Predictions of a model fitted to DFT for known or invented materials (not calculations):

Q: What does ML-r²SCAN and HSE06 give for Fe7YO12 (I212121)?
A: The static ε_r is 18.3.

Q: What does ML-r²SCAN and r²SCAN+rVV10 give for Si2S5 (I4/m)?
A: The static ε_r is 5.62.

Task: estimate the ML-r²SCAN+U and HSE06 result for Ca2Mg31Ag2O35 (P4/mmm).
Answer: static ε_r 12.0

Task: estimate the ML-r²SCAN and r²SCAN+rVV10 result for Cs2BeGeTe2Se2 (P-1).
Answer: static ε_r 7.5